Machine-learning estimates for real and hypothetical materials (not calculations)

Calculations on Ca2Au3In4Ge2 [Cmmm] with ML-DFT (r2SCAN) (remark: probably metallic, and in good metals electrons carry most of the heat) yield a lower limit of lattice thermal conductivity of 0.460 W m⁻¹ K⁻¹.
With ML-DFT (r2SCAN), we obtain for Mg$_{2}$Sn$_{3}$Ge [No. 194] (remark: probably metallic, and in good metals electrons carry most of the heat) a lower limit of lattice thermal conductivity of 0.409 W m⁻¹ K⁻¹.
With ML-DFT (r2SCAN), we obtain for Mg$_{3}$Zn$_{2}$Ir [No. 227] (remark: probably metallic, and in good metals electrons carry most of the heat) a lower limit of lattice thermal conductivity of 0.86 W m⁻¹ K⁻¹.
Calculations on Y$_{2}$ScIn$_{3}$ [No. 123] with ML-DFT (r2SCAN) (remark: probably metallic, and in good metals electrons carry most of the heat) yield a lower limit of lattice thermal conductivity of 0.521 W m⁻¹ K⁻¹.
With ML-DFT (r2SCAN), we obtain for LaPd$_{2}$GeSi [No. 129] (remark: probably metallic, and in good metals electrons carry most of the heat) a lower limit of lattice thermal conductivity of 0.746 W m⁻¹ K⁻¹.
Calculations on BaIn$_{2}$Zn$_{2}$Sn$_{2}$ [No. 71] with ML-DFT (r2SCAN) (remark: probably metallic, and in good metals electrons carry most of the heat) yield a lower limit of lattice thermal conductivity of 0.426 W m⁻¹ K⁻¹.
With ML-DFT (r2SCAN), we obtain for Ti2Rh3Zn2 [C2/m] (remark: probably metallic, and in good metals electrons carry most of the heat) a lower limit of lattice thermal conductivity of 0.97 W m⁻¹ K⁻¹.
Calculations on Ti$_{3}$WAuN$_{2}$O [No. 8] with ML-DFT (r2SCAN) (remark: probably metallic, and in good metals electrons carry most of the heat) yield a lower limit of lattice thermal conductivity of 1.34 W m⁻¹ K⁻¹.
With ML-DFT (r2SCAN), we obtain for ErV$_{6}$GaW [No. 166] (remark: probably metallic, and in good metals electrons carry most of the heat) a lower limit of lattice thermal conductivity of 0.87 W m⁻¹ K⁻¹.
Calculations on Ti$_{6}$WIr$_{5}$ [No. 65] with ML-DFT (r2SCAN) (remark: probably metallic, and in good metals electrons carry most of the heat) yield a lower limit of lattice thermal conductivity of 0.96 W m⁻¹ K⁻¹.
With ML-r²SCAN+rVV10, we obtain for Ge$_{16}$H$_{23}$Cl$_{3}$O$_{6}$ [No. 1] a lower limit of lattice thermal conductivity of 0.542 W m⁻¹ K⁻¹.
Calculations on La2Rh2Au [C2/c] with ML-DFT (r2SCAN) (remark: probably metallic, and in good metals electrons carry most of the heat) yield a lower limit of lattice thermal conductivity of 0.445 W m⁻¹ K⁻¹.
Calculations on TaW$_{3}$Mo$_{4}$ [No. 47] with ML-DFT (r2SCAN) (remark: probably metallic, and in good metals electrons carry most of the heat) yield a lower limit of lattice thermal conductivity of 1.03 W m⁻¹ K⁻¹.
With ML-DFT (r2SCAN), we obtain for Ba$_{2}$TiSn [No. 225] (remark: probably metallic, and in good metals electrons carry most of the heat) a lower limit of lattice thermal conductivity of 0.358 W m⁻¹ K⁻¹.
With ML-r²SCAN+rVV10, we obtain for Hf$_{3}$Ga$_{49}$Sn$_{14}$P$_{4}$ [No. 164] (remark: probably metallic, and in good metals electrons carry most of the heat) a lower limit of lattice thermal conductivity of 0.587 W m⁻¹ K⁻¹.
Calculations on LiMgMn$_{4}$Al$_{8}$Si$_{8}$ [No. 139] with ML-DFT (r2SCAN) (remark: probably metallic, and in good metals electrons carry most of the heat) yield a lower limit of lattice thermal conductivity of 1.72 W m⁻¹ K⁻¹.
Calculations on Sr$_{2}$PdP$_{4}$Sn$_{3}$ [No. 115] with ML-DFT (r2SCAN) (remark: probably metallic, and in good metals electrons carry most of the heat) yield a lower limit of lattice thermal conductivity of 0.487 W m⁻¹ K⁻¹.
Calculations on Ag$_{3}$Fe(CO)$_{6}$ [No. 162] with ML-DFT (r2SCAN) yield a lower limit of lattice thermal conductivity of 0.613 W m⁻¹ K⁻¹.
With ML-DFT (r2SCAN), we obtain for BaCo$_{2}$Ge$_{2}$ [No. 139] (remark: probably metallic, and in good metals electrons carry most of the heat) a lower limit of lattice thermal conductivity of 0.660 W m⁻¹ K⁻¹.
With ML-r²SCAN+rVV10, we obtain for MgBe$_{4}$Se$_{2}$S$_{3}$ [No. 156] a lower limit of lattice thermal conductivity of 1.27 W m⁻¹ K⁻¹.
With ML-DFT (r2SCAN), we obtain for BaMn$_{2}$V$_{2}$O$_{8}$ [No. 142] a lower limit of lattice thermal conductivity of 1.15 W m⁻¹ K⁻¹.
With ML-r²SCAN+rVV10, we obtain for HgSeBr [No. 36] a lower limit of lattice thermal conductivity of 0.268 W m⁻¹ K⁻¹.
Calculations on Nd3Zn3Sn [Cmcm] with ML-DFT (r2SCAN) (remark: probably metallic, and in good metals electrons carry most of the heat) yield a lower limit of lattice thermal conductivity of 0.527 W m⁻¹ K⁻¹.
With ML-r²SCAN+U, we obtain for PtAu2CrO6 [P63/mmc] (remark: probably metallic, and in good metals electrons carry most of the heat) a lower limit of lattice thermal conductivity of 0.96 W m⁻¹ K⁻¹.
Calculations on La$_{12}$Er$_{2}$Cu$_{10}$Ge$_{5}$ [No. 127] with ML-DFT (r2SCAN) (remark: probably metallic, and in good metals electrons carry most of the heat) yield a lower limit of lattice thermal conductivity of 0.489 W m⁻¹ K⁻¹.
Calculations on Y$_{2}$RhBi$_{8}$ [No. 123] with ML-DFT (r2SCAN) (remark: probably metallic, and in good metals electrons carry most of the heat) yield a lower limit of lattice thermal conductivity of 0.309 W m⁻¹ K⁻¹.
Calculations on MnGa$_{6}$Cu$_{2}$ [No. 12] with ML-DFT (r2SCAN) (remark: probably metallic, and in good metals electrons carry most of the heat) yield a lower limit of lattice thermal conductivity of 0.749 W m⁻¹ K⁻¹.
With ML-DFT (r2SCAN), we obtain for SrCa$_{2}$Ga$_{2}$In$_{2}$ [No. 216] (remark: probably metallic, and in good metals electrons carry most of the heat) a lower limit of lattice thermal conductivity of 0.510 W m⁻¹ K⁻¹.
With ML-DFT (r2SCAN), we obtain for Mg$_{5}$ZrSc$_{15}$Ga$_{9}$ [No. 160] (remark: probably metallic, and in good metals electrons carry most of the heat) a lower limit of lattice thermal conductivity of 0.91 W m⁻¹ K⁻¹.
With ML-r²SCAN+rVV10, we obtain for Ag$_{3}$As$_{2}$NO$_{6}$ [No. 61] a lower limit of lattice thermal conductivity of 0.659 W m⁻¹ K⁻¹.
With ML-DFT (r2SCAN), we obtain for AgMgSn$_{2}$Te$_{4}$ [No. 10] (remark: probably metallic, and in good metals electrons carry most of the heat) a lower limit of lattice thermal conductivity of 0.453 W m⁻¹ K⁻¹.
With ML-r²SCAN+rVV10, we obtain for Rb$_{2}$MnSe$_{2}$ [No. 72] a lower limit of lattice thermal conductivity of 0.323 W m⁻¹ K⁻¹.